None of the values below was calculated or measured; each is a machine-learned estimate of what the named method would yield. Some random noise has been added.

For the Mn$_\text{i}$–S$_\text{i}$ pair in wurtzite AlN, the binding energy of the complex for neutral defects (energy cost of separating the pair) expected from estimated HSE06 is 3.1 eV.
For the N_i–Au_i pair in monoclinic zirconia (P2_1/c, no. 14), the binding energy (positive if they attract) (between neutral defects) expected from estimated HSE06 is 1.7 eV.
Entry for a Zr–Li defect pair (Zr_i–Li_i) in InGaZnO4 (P2/m, alloy in an ordered configuration): estimated HSE06 E_bind for neutral defects (> 0 is attractive) = about -0.04 eV.
Applied to a Mn–Cu defect pair (Mn$_\text{Al}$–Cu$_\text{i}$) in aluminum arsenide, estimated HSE06 gives the binding energy (positive if they attract) (between neutral defects) as 0.58 eV.
Using estimated HSE06, we find that the E_b (energy cost of separating the pair) for neutral defects for interstitial Nb next to interstitial Ti in monoclinic ZrO2 (P21/c) is 0.1 eV.
[estimated HSE06] The pairing energy (positive if bound) for neutral pair from neutral constituents for the Pt(i)-V(Zr) complex in ZrHfO4 (Pc, alloy in an ordered configuration) is 10.3 eV.
According to estimated HSE06, the binding energy (positive if they attract) (between neutral defects) for Au on Si's site next to F on O's site in HfSiO4 (I41/amd) equals 6.3 eV.
Applied to the complex formed by La incorporated on the Ca sublattice and Ge incorporated on the Ca sublattice (La_{Ca}–Ge_{Ca}) in cubic CaF2, estimated HSE06 gives the pair binding energy (energy released on pairing) for neutral defects as 1.6 eV.
Q: What is the estimated HSE06 association energy (energy released on pairing, with all species neutral) for a defect pair in 1L-MoTe₂ with an added N atom on top of the layer next to a single S adatom? A: 1.6 eV.
The short answer is that the estimated HSE06 pair binding energy (positive means attraction) for neutral pair from neutral constituents for the Au<sub>i</sub>-F<sub>O</sub> complex in zircon-type ZrSiO<sub>4</sub> is 2.5 eV.
System: the Ru interstitial next to a Si-for-As substitution in zinc-blende GaAs; functional: estimated HSE06; binding energy of the complex (neutral defects, positive means attraction): 1.3 eV.
Estimated HSE06 puts the binding energy E_b (> 0 is attractive) for neutral defects for interstitial Li next to interstitial Pt in rutile TiO2 (P42/mnm) at about 0.8 eV.
Result for Zr on Ga's site next to interstitial Ti in InGaZnO4 (P2/m, an ordered alloy), estimated HSE06 level, E_bind for neutral defects (positive means attraction): about -0.4 eV.
Using estimated HSE06, we find that the binding energy (positive if they attract) (between neutral defects) for a defect pair of an In substitutional on Be and a Pt substitutional on Be in wurtzite beryllium oxide is 1.2 eV.
